crystal	space group	functional	average linear thermal expansion coefficient at 300 K [ppm/°C]
dicobalt nitride	P3̄m1, #164	ML-r2SCAN meta-GGA	12.5